Ti$_6$SnN(11-20) surface (space group R-3m, #166)
functional: ML-r2SCAN meta-GGA
WF: 3.5 eV

La$_3$TiSn$_3$(431) surface (space group I4/m, #87)
functional: ML-r2SCAN meta-GGA
WF: 3.3 eV